crystal	symmetry	case	theory	remark	(+1/0) thermodynamic transition level above the valence band edge [eV]
Cu$_2$CdGeSe$_2$S$_2$	C2	In$_\text{Cd}$	ML-HSE06	further charges may be stable	1.21
LiBaAs	P$\bar{6}$m2	Fe$_\text{Li}$	ML-r2SCAN+rVV10 with HSE06 band edges	further charges may be stable	0.89
indium antimonate	P2$_1$/c	H$_\text{i}$	ML-HSE06	further charges may be stable	2.73
SrGe(PO$_4$)$_2$	C2/c	O$_\text{i}$	ML-r2SCAN with HSE06 band edges	further charges may be stable	1.59
LaAuS$_2$	Pbcm	Au$_\text{i}$	ML-r2SCAN with HSE06 band edges	further charges may be stable	1.92
Mg2CdSe3	P63mc	interstitial Cd	ML-r2SCAN with HSE06 band edges	further charges may be stable	2.19
NaTi$_4$InBi$_4$O$_{16}$	Fd$\bar{3}$m	Bi$_\text{i}$	ML-HSE06	further charges may be stable	3.19
Tl$_2$SiPo$_3$	P$\bar{1}$	Va$_\text{Po}$	ML-r2SCAN+rVV10 with HSE06 band edges	further charges may be stable	0.27
Mg$_6$Se$_5$S	C2/m	As$_\text{S}$	ML-r2SCAN with HSE06 band edges	further charges may be stable	0.52
BaTiF6	R-3m	interstitial F	ML-r2SCAN with HSE06 band edges	further charges may be stable	1.41
VWReS$_6$	P6$_3$/m	Re$_\text{i}$	ML-HSE06	further charges may be stable	0.84
GaSe$_2$	P1	P$_\text{Se}$	ML-HSE06	further charges may be stable	0.41
α-magnesium sulfate	-	Mn$_\text{Mg}$	ML-HSE06	further charges may be stable	1.47
double perovskite calcium magnesium tungstate	-	Co$_\text{Mg}$	ML-r2SCAN with HSE06 band edges	further charges may be stable	2.13
BiGa$_2$Te$_4$	P4/nnc	F$_\text{Te}$	ML-HSE06	further charges may be stable	1.06
arsenic(III) sulfide	P2$_1$/c	Te$_\text{As}$	ML-DD-RSH-CAM	further charges may be stable	1.89
AcMg$_2$NbN$_4$	Pmn2$_1$	Ac$_\text{Nb}$	ML-r2SCAN with HSE06 band edges	further charges may be stable	0.84
Mg2InF7	P21/m	interstitial H	ML-HSE06	further charges may be stable	5.79
Ca$_3$SiO	Imma	La$_\text{Ca}$	ML-r2SCAN with HSE06 band edges	further charges may be stable	0.57
ordered MgSn$_{0.5}$Ge$_{0.5}$P$_2$	I$\bar{4}$	Si$_\text{Sn}$	ML-DD-RSH-CAM	further charges may be stable	0.01
silicon diselenide	P2$_1$/c	F$_\text{Se}$	ML-HSE06	further charges may be stable	1.40
Ba$_3$Sb$_2$O	Pbam	Li$_\text{i}$	ML-DD-RSH-CAM	further charges may be stable	1.09
Rb2AlAg10RhSe9	Pnma	interstitial H	ML-r2SCAN+rVV10 with HSE06 band edges	further charges may be stable	0.84
BeMn$_3$Se$_4$	Pmn2$_1$	Se$_\text{i}$	ML-HSE06	further charges may be stable	0.37
TiGeO$_4$	I4$_1$md	Ge$_\text{i}$	ML-HSE06	further charges may be stable	3.13
InGaS$_3$	Pnma	S$_\text{In}$	ML-r2SCAN+rVV10 with HSE06 band edges	further charges may be stable	1.18
SrBe$_2$N$_2$	I4/mcm	Eu$_\text{Sr}$	ML-HSE06	further charges may be stable	1.30
Al$_5$In$_{10}$Sb$_{12}$AsP$_2$	P$\bar{4}$3m	Sb$_\text{i}$	ML-r2SCAN+rVV10 with HSE06 band edges	further charges may be stable	0.48
silver gallium oxide	R$\bar{3}$m	Sr$_\text{Ag}$	ML-HSE06	further charges may be stable	2.01
AcSnSe$_3$	P2$_1$/c	Sn$_\text{i}$	ML-HSE06	further charges may be stable	1.13
HgBeSe$_2$	I$\bar{4}$2d	Se$_\text{i}$	ML-r2SCAN with HSE06 band edges	further charges may be stable	0.56
Ti3GeO8	C222	F on O's site	ML-r2SCAN with HSE06 band edges	further charges may be stable	3.74